rutile-type GeO$_{2}$(110)–W(110) interface by ML-r2SCAN+rVV10 (remark: this method failed a lab check) → work of separation 2.04 J/m²
Re(0001) on CaTiO3(100) (orthorhombic perovskite structure) by ML-r2SCAN+rVV10 (remark: this method failed a lab check) → work of separation 1.48 J/m²
Hf(0001) on WO3(−101) (monoclinic tungsten trioxide structure) by ML-r2SCAN+rVV10 (remark: this method failed a lab check) → work of separation 3.44 J/m²
SrF$_{2}$(111)–Tl(0001) interface by ML-r2SCAN+rVV10 (remark: this method failed a lab check) → work of separation 0.31 J/m²
LaGaO$_{3}$(120)–TiN(001) interface by ML-r2SCAN+rVV10 (remark: this method failed a lab check) → work of separation 1.24 J/m²
Ti-ended CaTiO$_{3}$(010)–Cu(001) interface by ML-r2SCAN+rVV10 (remark: this method failed a lab check) → work of separation 1.24 J/m²
ZnGa$_{2}$O$_{4}$(001)–Tl(0001) interface by ML-r2SCAN+rVV10 (remark: this method failed a lab check) → work of separation 0.72 J/m²
Ta-ended Ta$_{2}$B(001)–Cd(0001) interface by ML-r2SCAN+rVV10 (remark: this method failed a lab check) → work of separation 2.74 J/m²
Nb$_{2}$C(01−12)–Ag(111) interface by ML-r2SCAN+rVV10 (remark: this method failed a lab check) → work of separation 2.49 J/m²
Y(0001) on MgO(110) (rock salt structure) by ML-r2SCAN+rVV10 (remark: this method failed a lab check) → work of separation 2.26 J/m²
Zr-ended ZrB$_{2}$(0001)–Pt(001) interface by ML-r2SCAN+rVV10 (remark: this method failed a lab check) → work of separation 6.20 J/m²
LiGaO$_{2}$(100)–Rh(111) interface by ML-r2SCAN+rVV10 (remark: this method failed a lab check) → work of separation 2.05 J/m²
MgO(110)–Sr(111) interface by ML-r2SCAN+rVV10 (remark: this method failed a lab check) → work of separation 1.54 J/m²
Y$_{2}$Si$_{2}$O$_{7}$(110)–Sr(111) interface by ML-r2SCAN+rVV10 (remark: this method failed a lab check) → work of separation 0.84 J/m²
Ni$_{2}$Si(210)–Ir(111) interface by ML-r2SCAN+rVV10 (remark: this method failed a lab check) → work of separation 4.50 J/m²
BaF$_{2}$(110)–Ru(0001) interface by ML-r2SCAN+rVV10 (remark: this method failed a lab check) → work of separation 0.48 J/m²
ZnGa$_{2}$O$_{4}$(001)–Mo(110) interface by ML-r2SCAN+rVV10 (remark: this method failed a lab check) → work of separation 1.70 J/m²
ZnO(11−20)–Cr(110) interface by ML-r2SCAN+rVV10 (remark: this method failed a lab check) → work of separation 2.37 J/m²
NiSi(111)–Co(0001) interface by ML-r2SCAN+rVV10 (remark: this method failed a lab check) → work of separation 3.75 J/m²
ZnF$_{2}$(100)–Os(0001) interface by ML-r2SCAN+rVV10 (remark: this method failed a lab check) → work of separation 0.93 J/m²
BaO(110)–Ir(111) interface by ML-r2SCAN+rVV10 (remark: this method failed a lab check) → work of separation 1.27 J/m²
NbN(110)–Au(001) interface by ML-r2SCAN+rVV10 (remark: this method failed a lab check) → work of separation 2.55 J/m²
Ga(010) on V-ended V2AlC(0001) (211 MAX structure) by ML-r2SCAN+rVV10 (remark: this method failed a lab check) → work of separation 3.70 J/m²
baddeleyite-type ZrO$_{2}$(001)–Li(110) interface by ML-r2SCAN+rVV10 (remark: this method failed a lab check) → work of separation 1.56 J/m²
WSi$_{2}$(110)–AgMg(110) interface by ML-r2SCAN+rVV10 (remark: this method failed a lab check) → work of separation 2.27 J/m²
Zr-ended ZrB$_{2}$(0001)–La(111) interface by ML-r2SCAN+rVV10 (remark: this method failed a lab check) → work of separation 2.68 J/m²
NiGe(011)–Tl(0001) interface by ML-r2SCAN+rVV10 (remark: this method failed a lab check) → work of separation 1.27 J/m²
Ti-ended CaTiO$_{3}$(010)–Mo(110) interface by ML-r2SCAN+rVV10 (remark: this method failed a lab check) → work of separation 2.20 J/m²
Pd$_{2}$Si(10−11)–Na(110) interface by ML-r2SCAN+rVV10 (remark: this method failed a lab check) → work of separation 1.50 J/m²
rutile-type GeO$_{2}$(101)–Ta(110) interface by ML-r2SCAN+rVV10 (remark: this method failed a lab check) → work of separation 4.17 J/m²
Bi(0001) on Ta-ended Ta2N(10−11) (ε-Fe2N structure) by ML-r2SCAN+rVV10 (remark: this method failed a lab check) → work of separation 2.45 J/m²
Ni$_{2}$Si(100)–Os(0001) interface by ML-r2SCAN+rVV10 (remark: this method failed a lab check) → work of separation 4.41 J/m²